Calculated results with some random noise added

Crystal  System  Method  Neutral binding energy [eV]
hexagonal GaN  Be on Ga's site next to O on N's site  approximate HSE06  3.89